# Neural-network predictions for known or invented materials (not calculations)

La$_9$Ta$_2$Ge$_{21}$W$_6$ (P4/mmm) / ML-r2SCAN / states at the Fermi level 0.36 per eV per atom
LaCuPtNa$_5$ (Imm2) / ML-r2SCAN / states at the Fermi level 0.49 per eV per atom
Y$_4$Mn$_3$Cr$_6$Co$_4$Cu$_5$ (P4/mmm) / ML-r2SCAN / states at the Fermi level 0.52 per eV per atom
Y$_5$Ga$_3$ (P6$_3$/mcm) / ML-r2SCAN / states at the Fermi level 1.0 per eV per atom
Sr$_2$Y$_2$CoFe$_3$O$_{12}$ (Pm) / ML-r2SCAN+U / states at the Fermi level 0.08 per eV per atom
BaSnSe2F (#129) / ML-r2SCAN+rVV10 / states at the Fermi level 0.21 per eV per atom
SiPdRuRh (P$\bar{3}$m1) / ML-r2SCAN / states at the Fermi level 0.66 per eV per atom
Li2YAl3CoB5 (P21/c) / ML-r2SCAN / states at the Fermi level 0.20 per eV per atom